Surrogate-model predictions

According to surrogate HSE06, sulfur-site selenium next to tungsten-site lutetium in 2H-tungsten disulfide [P6_3/mmc] has a binding energy E_b (Lu_W′ + Se_S× ⇌ (Lu_W-Se_S)′, positive = bound) of -0.13 eV.
At the ML-predicted HSE06 level, silicon-site magnesium next to silicon-site lithium in alpha-quartz silica shows a binding energy E_b (Li_Si′ + Mg_Si′′ ⇌ (Li_Si-Mg_Si)′′′, positive = bound) of -0.21 eV.